Values estimated by a neural network for materials that may not exist:

According to ML-DFT-r2SCAN, a (110) slab of Ag2BeSiTe4 [I-4] has a surface energy of 0.4 J/m².
At the ML-DFT-r2SCAN level, the (001) surface of LaIrAg2 [Cmcm] shows a surface energy of 1.1 J/m².
At the ML-DFT-r2SCAN level, a (010) slab of N5ScW2 [C2/c] shows a surface energy of 1.2 J/m².
At the ML-DFT-r2SCAN level, the (0001) surface of HgCa3Ta4O14 [R-3m] shows a surface energy of 1.2 J/m².